Properties predicted by machine learning for possibly hypothetical materials (not first-principles results)

monolayer PtSe2 on CoSi2(111) | ML-r2SCAN+rVV10 with HSE06 band edges (remark: this method failed a lab check) | n-type SBH: 0.89 eV
InAs/Al0.9375Ga0.0625As0.0625Sb0.9375 on AlSb(001) | ML-HSE06 with spin–orbit coupling (remark: this method failed a lab check) | Ec(Al0.9375Ga0.0625As0.0625Sb0.9375) - Ec(InAs): 1.42 eV
Sr2Ca(AsO4)2 (R-3m) | ML-r2SCANh | predicted bandgap: 6.00 eV
amorphous As–Se–O (6 at.% As, 90 at.% Se and 4 at.% O) | ML-r2SCAN+rVV10 (remark: a learned potential made the glass) | E: 12.3 GPa
I4/mmm SrGa4(101) on Fm-3m ZrO2(111) | ML-r2SCAN+rVV10 (remark: this method failed a lab check) | work of separation: 0.73 J/m2
Ca5Sr4O9 (Cm) | ML-r2SCAN+U | mh: 2.24 m_0
Ba4RhSbO8 (Cmmm) | ML-r2SCAN0 | static relative permittivity: 14.3
CeTiO4 (P2/c), (10-1) slab | ML-r2SCAN+U | ionization potential (IP): 7.10 eV